Estimated by a model fitted to DFT

Q: What does estimated HSE06 give for interstitial Cu next to interstitial F in monoclinic HfO2 (remark: shallow levels aren't counted)?
A: The energy of the +1/0 transition above the valence band top is 2.62 eV.

Q: What does estimated HSE06 give for P on C's site next to S on Si's site in 4H-SiC (P63mc) (remark: shallow levels aren't counted)?
A: The transition level above valence band (+3/+2) is 0.99 eV.